Estimates for ideal, clean interfaces

With ML-r²SCAN+rVV10, we obtain for an I4/mmm NbGa3 (101)/P4/mmm MnIr (110) stack a work of interfacial separation of 3.89 J m-2.

Calculations on an I-42d MgSiAs2 (001)/F-43m InAs (100) stack with ML-r²SCAN+rVV10 yield a work of interfacial separation of 2.67 J m-2.

Calculations on a C2/m TaSb2 (001)/P63/mmc Ti (10-10) stack with ML-r²SCAN+rVV10 yield a work of interfacial separation of 3.73 J m-2.

With ML-r²SCAN+rVV10, we obtain for a R-3m B (01-12)/Pca21 ZrO2 (100) stack a work of interfacial separation of 2.89 J m-2.